Surrogate-model predictions

{"formula": "wurtzite ZnO", "case": "Fe_Zn–Ti_Zn center", "xc": "surrogate HSE06", "remark": "shallow levels aren't counted", "(3+/2+) thermodynamic transition level above the valence band edge [eV]": 0.81}
{"formula": "zinc-blende Si0.5Ge0.5", "sg": "F-43m, no. 216", "case": "Sb_Si–Zn_Si center, ordered alloy structure", "xc": "estimated HSE06", "remark": "shallow levels aren't counted", "(0/-) thermodynamic transition level above the valence band edge [eV]": 0.12}
{"formula": "HfO2", "sg": "Pca21", "case": "Si on Hf's site next to interstitial Be", "xc": "surrogate HSE06", "remark": "shallow levels aren't counted", "(0/2-) thermodynamic transition level above the valence band edge [eV]": 5.17}
{"formula": "periclase (MgO)", "case": "As_Mg–Be_i center", "xc": "ML-predicted HSE06", "remark": "shallow levels aren't counted", "(5+/4+) thermodynamic transition level above the valence band edge [eV]": 1.39}
{"formula": "α-quartz SiO2", "sg": "P3221", "case": "P on Si's site next to interstitial vanadium (V, which isn't a vacancy)", "xc": "ML-estimated HSE06", "remark": "shallow levels aren't counted", "(-/2-) thermodynamic transition level above the valence band edge [eV]": 7.6}
{"formula": "diamond cubic Si", "sg": "Fd-3m, no. 227", "case": "Mn_i–Na_i center", "xc": "ML-predicted HSE06", "remark": "shallow levels aren't counted", "(+/0) thermodynamic transition level above the valence band edge [eV]": 1.06}
{"formula": "4H-SiC", "sg": "P6_3mc, no. 186", "case": "N_C–Zr_Si center", "xc": "estimated HSE06", "remark": "shallow levels aren't counted", "(+/0) thermodynamic transition level above the valence band edge [eV]": 2.27}
{"formula": "antiferrodistortive SrTiO3", "case": "In_Sr–Sc_Sr center", "xc": "estimated HSE06", "remark": "shallow levels aren't counted", "(2+/0) thermodynamic transition level above the valence band edge [eV]": 3.34}